Output of a DFT surrogate for real and hypothetical materials (not simulated directly):

Tl(0001)–MgF2(101) interface | ML-r²SCAN+rVV10 (remark: this method failed a lab check) | work of separation: 0.31 J m-2
pyrite-type PtAs2, sulfur at the arsenic position | ML-HSE06 (remark: further charges may be stable) | (+/0) charge transition level above the VBM: 0.57 eV
ZrNiBC in P4/nmm, no. 129, (1 1 1) face | ML-RPBE | energy of sulfur adsorption with the revised Perdew–Burke–Ernzerhof (RPBE) functional: -1.85 eV
P63mc GaN(11-20) on Pca21 Bi2MoO6(120) | ML-r²SCAN+rVV10 (remark: this method failed a lab check) | work of separation: 1.19 J m-2